Estimates for ideal, clean interfaces

| compound | theory | remark | work of separation [J/m²] |
|---|---|---|---|
| cubic ScAl₃(100)/orthorhombic GaO₂H(100) | surrogate r2SCAN+rVV10 | this method failed a lab check: work of separation | 1.59 |
| Fm-3m Ag(111) on Pm-3m TiRu(111) | surrogate r2SCAN+rVV10 | - | 2.81 |
| 413 MAX phase AlTi₄N₃(0001)/rocksaline MgMoN₂(0001) | surrogate r2SCAN+rVV10 | this method failed a lab check: work of separation | 2.41 |
| orthorhombic Cu₂SnTe₃(010)/monoclinic Ta₂Se₃(10-1) | surrogate r2SCAN+rVV10 | - | 0.31 |
| cubic RhSi(111)/orthorhombic SrGa₂Te₄(010) | surrogate r2SCAN+rVV10 | this method failed a lab check: work of separation | 1.37 |
| NaCl-type ThGe(100)/hexagonal Hf(10-10) | surrogate r2SCAN+rVV10 | - | 2.77 |
| hexagonal Tb(0001)/hexagonal BN(0001) | surrogate r2SCAN+rVV10 | this method failed a lab check: work of separation | 0.71 |
| tetragonal ZrH₂(101)/cubic Pd₃Sn(100) | surrogate r2SCAN+rVV10 | - | 3.19 |
| Pmmn RuB2(100) on I222 Ag2BaSnS4(010) | surrogate r2SCAN+rVV10 | this method failed a lab check: work of separation | 1.51 |
| hexagonal Sr(0001)/CsCl-type YbPd(111) | surrogate r2SCAN+rVV10 | - | 2.01 |
| Ce(001)/TiSi(210) interface | surrogate r2SCAN+rVV10 | this method has passed no lab check, and failed one on pairs that react | 2.37 |
| chalcopyrite MgGeP₂(001)/cubic ZnGa₂O₄(100) | surrogate r2SCAN+rVV10 | - | 2.47 |